ML-r2SCAN+rVV10 predicts that monoclinic Cd2Al4Mg12Se3S17 (Cm, No. 8) has a directionally averaged lattice thermal conductivity κl at 300 K for a monoisotopic composition (Peierls–Boltzmann equation, r2SCAN) of 6 W/(m K).
ML-r2SCAN+rVV10 predicts that tetragonal silver copper tantalum selenide (Ag2CuTaSe4) (P-42m, No. 111) (at a temperature of 300 K) has a lattice thermal conductivity κl in the absence of isotopic disorder of 2.4 W/(m K).
ML-r2SCAN+rVV10 predicts that orthorhombic BeMg2SeS2 (Cmc21, No. 36) (at a temperature of 300 K) has a lattice thermal conductivity κl in the absence of isotopic disorder of 15 W/(m K).
ML-DFT-r2SCAN predicts that trigonal magnesium palladium iridium oxide (MgPdIrO6) (P-31c, No. 163) (at a temperature of 300 K) has a lattice thermal conductivity κl in the absence of isotopic disorder of 13 W/(m K).
ML-r2SCAN+rVV10 gives monoclinic barium cadmium selenide (BaCd2Se3) (Cc, No. 9) (at a temperature of 300 K) a lattice thermal conductivity κl in the absence of isotopic disorder of 0.6 W/(m K).
ML-DFT-r2SCAN predicts that rhombohedral Zn4KSb3O12 (R3, No. 146) (at a temperature of 300 K) has a lattice thermal conductivity κl in the absence of isotopic disorder of 5 W/(m K).
ML-DFT-r2SCAN predicts that hexagonal LaTeF (P63/mmc, No. 194) (at a temperature of 300 K) has a lattice thermal conductivity κl in the absence of isotopic disorder of 5 W/(m K).
ML-DFT-r2SCAN gives monoclinic KCd2LiB2Se6 (P21/c, No. 14) (temperature: 300) a directionally averaged lattice thermal conductivity κl at 300 K for a monoisotopic composition (Peierls–Boltzmann equation, r2SCAN) of 0.4 W/(m K).
ML-r2SCAN+rVV10 predicts that triclinic manganese zirconium selenide (MnZrSe3) (P-1, No. 2) (at a temperature of 300 K) has a lattice thermal conductivity κl in the absence of isotopic disorder of 1.5 W/(m K).
ML-DFT-r2SCAN gives trigonal TiInSbO6 (P312, No. 149) a directionally averaged lattice thermal conductivity κl at 300 K for a monoisotopic composition (Peierls–Boltzmann equation, r2SCAN) of 11 W/(m K).
ML-r2SCAN+rVV10 gives orthorhombic cesium potassium indium oxide (CsKIn2O4) (Pbca, No. 61) (temperature: 300) a directionally averaged lattice thermal conductivity κl at 300 K for a monoisotopic composition (Peierls–Boltzmann equation, r2SCAN) of 1.0 W/(m K).
ML-DFT-r2SCAN predicts that CsAgCdS3 (Cmcm) (at 300 K) has a lattice thermal conductivity κl in the absence of isotopic disorder of 0.8 W/(m K).